Q: What does ML-r²SCAN with hybrid band edges give for amorphous Sm0.6Al0.4O1.5 on GaN (remark: a learned potential made the glass; this method failed a lab check; 4f levels left out)?
A: The CBO (barrier for electrons) is 1.75 eV.

Task: estimate the ML-r²SCAN with HSE06 band edges result for IrSn2 on α-Ga2O3(0001) (remark: this method failed a lab check).
Answer: n-type Schottky barrier height 1.45 eV

Q: What does ML-G0W0 with spin-orbit coupling give for Mg12Bi7Sb [R-3, No. 148]?
A: The estimated VBM–CBM gap is 0.69 eV.

Q: What does ML-DFT-r2SCAN give for InO [P41212] (remark: without LO-TO splitting)?
A: The top zone-centre optical mode is 591 cm⁻¹.

Q: What does ML-DFT-r2SCAN give for the (310) surface of Sr4TeS3 [Pm-3m]?
A: The E_surf is 0.55 J/m2.

Task: estimate the ML-DFT-r2SCAN result for a HfNi electrode on Al2O3 (remark: a learned potential made the glass; this method failed a lab check).
Answer: eWF 3.76 eV

Q: What does ML-DFT-r2SCAN give for AgRhS2 [P6_3/mmc, No. 194]?
A: The incompressibility is 99 GPa.

Task: estimate the ML-DFT-r2SCAN result for titanium containing dissolved hydrogen at 650 kelvin.
Answer: grain boundary segregation free energy 0.01 eV

Task: estimate the ML-PBEsol+SOC result for Ta17Se4S3 [Pm, No. 6].
Answer: bulk resistivity at room temperature 130 μΩ cm

Q: What does ML-r²SCAN+rVV10 with HSE06 band edges give for InGaZnO4(11-20) [R3m] covered by Ga(100) [Cmce] (remark: this method failed a lab check)?
A: The n-type Schottky barrier height is 0.04 eV.

Q: What does ML-HSE06+SOC give for ZnTe/In0.5Al0.5As0.0625P0.9375 on InP(001) (remark: this method failed a lab check)?
A: The valence band offset Ev(ZnTe) − Ev(In0.5Al0.5As0.0625P0.9375) is 0.62 eV.

Q: What does ML-HSE06+SOC give for Si0.65625Ge0.34375/Si0.125Ge0.875 on Si0.375Ge0.625(001) (remark: this method failed a lab check)?
A: The conduction band offset Ec(Si0.125Ge0.875) − Ec(Si0.65625Ge0.34375) is 0.43 eV.

Q: What does ML-HSE06+SOC give for the GaSb/In0.125Al0.875As0.375Sb0.625 heterojunction on InAs(001) (remark: this method failed a lab check)?
A: The valence band offset Ev(GaSb) − Ev(In0.125Al0.875As0.375Sb0.625) is 0.57 eV.

Q: What does ML-r²SCAN+rVV10 give for Ga2Al3 [Fdd2, No. 43]?
A: The elastic shear modulus is 17.0 GPa.

Q: What does ML-r²SCAN+D3 give for Ge0.16As0.39Te0.3S0.15 glass (remark: a learned potential made the glass)?
A: The formation energy is 0.04 eV atom⁻¹.

Q: What does ML-r²SCAN with hybrid band edges give for an Al0.6Zr0.4O1.7/Si stack (remark: a learned potential made the glass; this method failed a lab check)?
A: The CBO (barrier for electrons) is 1.43 eV.